Surrogate-model predictions

| compound | functional | remark | work of separation [J/m²] |
|---|---|---|---|
| Na(110)–SrVO3(110) interface | ML-predicted r2SCAN+rVV10 | this method has passed no lab check, and failed one on pairs that react | 0.9 |
| Fm-3m Al(111) on Fm-3m TaN(100) | ML-predicted r2SCAN+rVV10 | - | 1.9 |
| Fm-3m Ag(111) on Fm-3m Ir(110) | ML-predicted r2SCAN+rVV10 | - | 3.2 |
| GaAs(110) on CaTiO3(010) | ML-predicted r2SCAN+rVV10 | - | 0.5 |